a-Al2O3 with a NiTa metal gate, interfacial oxygen 4.5 nm⁻² | ML-DFT-r2SCAN (remark: a learned potential made the glass) | work of separation W_sep without relaxation: 2.43 J/m2
a-Al2O3 with a PtY metal gate | ML-DFT-r2SCAN (remark: a learned potential made the glass) | work of separation W_sep without relaxation: 2.43 J/m2
a-ZrO2 with a TiTl metal gate, interfacial oxygen 4.5 nm⁻² | ML-DFT-r2SCAN (remark: a learned potential made the glass) | work of separation W_sep without relaxation: 3.29 J/m2
a-Al2O3 with a Cu3Bi metal gate | ML-DFT-r2SCAN (remark: a learned potential made the glass) | work of separation W_sep without relaxation: 0.29 J/m2
a-HfO2 with a crystalline MoLuN2 metal gate | ML-DFT-r2SCAN (remark: a learned potential made the glass) | work of separation W_sep without relaxation: 2.50 J/m2
a-HfO2 with a crystalline TaZr metal gate | ML-DFT-r2SCAN (remark: a learned potential made the glass) | work of separation W_sep without relaxation: 3.59 J/m2
crystalline AlTc on amorphous Al2O3 | ML-DFT-r2SCAN (remark: a learned potential made the glass) | work of separation W_sep without relaxation: 2.06 J/m2
a-Al2O3 with a Mg3Pb metal gate | ML-DFT-r2SCAN (remark: a learned potential made the glass) | work of separation W_sep without relaxation: 1.44 J/m2
a-HfO2 with a crystalline Ir3Cu metal gate, interfacial oxygen 7 nm⁻² | ML-DFT-r2SCAN (remark: a learned potential made the glass) | work of separation W_sep without relaxation: 1.74 J/m2
a-SiO2 with a Cd3Pt metal gate | ML-DFT-r2SCAN (remark: a learned potential made the glass) | work of separation W_sep without relaxation: 0.22 J/m2
IrTc on amorphous ZrO2 | ML-DFT-r2SCAN (remark: a learned potential made the glass) | work of separation W_sep without relaxation: 2.54 J/m2
largely disordered Ru3Nb on amorphous HfO2 | ML-DFT-r2SCAN (remark: a learned potential made the glass) | work of separation W_sep without relaxation: 2.83 J/m2